- Fe14H9Cl2B3O3S in P-1: ML-HSE06 predicted energy gap 1.3 eV
- ScBe in Cmcm, (011) surface: ML-RPBE E_ads(N) from RPBE -2.7 eV
- YBiOSe2 in P4/nmm, at T = 300 K: ML-r²SCAN isotope-pure lattice thermal conductivity (LTC) 3 W/m-K
- orthorhombic zirconium digermanide (021) on orthorhombic magnesium dititanate (001): ML-r²SCAN+rVV10 with HSE06 band edges (remark: this method failed a lab check) n-SBH 0.8 eV
- lithium zinc tungsten oxide (Li2Zn2WO6) in C2/m: ML-r²SCAN (remark: without LO-TO splitting) highest phonon wavenumber at q = 0 (without LO–TO splitting) 772 cm^-1
- cobalt indium fluoride (CoInF5) in Immm: ML-HSE06 predicted energy gap 4.1 eV
- amorphous SiO2/HfO2 with a mixed-oxide dipole layer (75% Na, 25% Eu): ML-r²SCAN (remark: a learned potential made the glass; this method failed a lab check; the HfO2 is largely crystalline) threshold voltage shift -1.35 V
- Ga2SbP in I-42d, C dopant on a P site (C_P): ML-r²SCAN with HSE06 band edges (remark: further charges may be stable) acceptor ionization energy (0/−) 0.0 eV
- SrLu4GeW7O30 in P1: ML-r²SCAN effective mass (holes) 15 m0
- In3Fe9Ge2W2 in R32, (0001) surface: ML-r²SCAN vacuum work function 4.5 eV
- intermetallic Co2Fe5 in P63/mmc, (0001)-oriented surface: ML-r²SCAN surface energy γ 2.4 J/m2
- strontium magnesium oxide (SrMgO2) in Pnma, (013)-oriented surface: ML-r²SCAN ionization potential 4.2 eV
- amorphous 84Ta2O5-9Ga2O3-7Al2O3 (mol%): ML-r²SCAN with HSE06's shift (remark: a learned potential made the glass; this method failed a lab check) predicted Tauc band gap 4.7 eV
- CrSi35C36 in P3m1, (0001)-oriented surface: ML-r²SCAN surface energy γ 3.4 J/m2
- U2Pt in I4/mcm: ML-PBEsol bulk modulus B_0 161 GPa
- C8H12F6N4O6S2Mg in P-1: ML-r²SCAN+rVV10 predicted energy gap 4.7 eV
- NaZnPSe4 in P21/c: ML-r²SCAN optical permittivity ε_opt 5.1
- amorphous As25Ge21S32Se22: ML-r²SCAN+rVV10 (remark: a learned potential made the glass) formation energy E_f -0.1 eV atom⁻¹
- V5Co3 in P63/mcm, neutral V vacancy, V-rich: ML-r²SCAN formation energy E_f 2.4 eV
- Zr2Co on Si(110), with segregated Pd: ML-r²SCAN interfacial energy σ -0.7 J/m2
- Sc in Im-3m, dilute W dopant: ML-r²SCAN ΔH_sol (elemental solute reference) 1.2 eV
- Sr2H2Te in I4/mmm: ML-r²SCAN+rVV10 conduction-band effective mass 0.5 m0
- Ba2ScSbO6 in P21/c: ML-r²SCAN static dielectric constant κ 22
- tantalum selenide (Ta11Se4) in P42/mnm, (100)-oriented surface: ML-r²SCAN vacuum work function 4.1 eV